Rough figures, taken from calculations and perturbed at random

According to approximate HSE06, Mg on Hf's site next to Sr on Hf's site in HfZrO4 (space group Pc) (an ordered alloy) (remark: the host may rearrange around Mg_Hf–Sr_Hf(-2)) has a -2/-4 transition level relative to the CBM (downward) of 3.61 eV.